Estimated by a model fitted to DFT

Within ML-predicted r2SCAN+rVV10, Pm-3m TiIr3(100) on P21/c NdS2(010) (remark: this method failed a lab check: work of separation) is found to have a work of separation W_sep of 2.5 J m⁻².

Within ML-predicted r2SCAN+rVV10, a cubic PdAs₂(100)/tetragonal SnO(001) stack (remark: this method failed a lab check: work of separation) is found to have a work of separation W_sep of 0.6 J m⁻².